Estimates, from a fitted model

ML-estimated band gap [electron volts]
MoSe1.88Te0.12: 1.44
Na0.9Tl0.1LaIn4Se8: 1.71
Zr0.25Ti0.75SiO4 [I41/amd]: 4.32
RbNiN0.94P0.06: 0.82
Ba3MgTa1.8Nb0.2O9: 4.09
Cu2Sn(PSe3)2: 1.54
AgTbTiS4: 0.98
HoTi3Nb6VO25: 2.87
SrAl5Te8: 2.29
MgAl2Te4 [Imma]: 2.14
elemental fluorine: 6.13
EuAl2BiO6: 2.67
Cs0.02K2.98NaS2O8: 7.66
CsEuGeS4: 1.83
CaAl2S3.85Se0.15: 4.53
Li2SbGe: 0.60
Ge0.1Pb0.9S: 0.84
Er2Cu0.8Sr0.2B4O10: 3.35
KBaN5O9: 3.38
SmGa0.25Al0.75S3: 2.64
Al13Ag3Se21: 2.82
Cs2Mg0.6Zn2.4S4: 3.90
SrCdSn0.8Ge0.2S4: 2.74
MgAsP: 1.67
Cu2CdBi(SH)S3: 1.44
Sr2Ni0.35Cd0.65TeO6: 3.75
Cs2RbYI6: 3.85
Rb2Mg3Zn2GeTe8: 1.44
RbHo7Hg6Te4Se13: 1.46
Ge0.07Pb0.9Se0.93S0.1: 0.31
Cd0.75Hg0.25Se: 0.94
Ge4Te8.1Se0.9: 0.42